crystal & theory & remark & band offset VBM(first layer) − VBM(second layer) [eV] \\
\hline
InAs/In$_{0.25}$Al$_{0.3125}$Ga$_{0.4375}$Sb heterojunction, (001) orientation, at the in-plane lattice constant of InP & ML-HSE06 + SOC & this method failed a lab check & -0.69 \\
Zn$_x$Cd$_{1-x}$Se (x = 0.6875)/In$_x$Al$_{1-x}$As (x = 0.875) heterojunction, (001) orientation, at the in-plane lattice constant of InP & ML-HSE06 + SOC & this method failed a lab check & -0.83 \\